compound, symmetry, theory, estimated band gap [eV]
K3TeGe3, "I4/mmm, no. 139", ML-r²SCAN+rVV10, 0.4